Machine-learning estimates, not calculations

tetragonal Nb5Te4(110) deposited on rhombohedral Sr3P2O8(01-12) | ML-estimated r²SCAN+rVV10 (remark: this method failed a lab check: work of separation) | work of separation W_sep 0.68 J/m²
TaN(10-10) (P-6m2) deposited on hexagonal Cd(10-11) | ML-estimated r²SCAN+rVV10 | work of separation W_sep 1.02 J/m²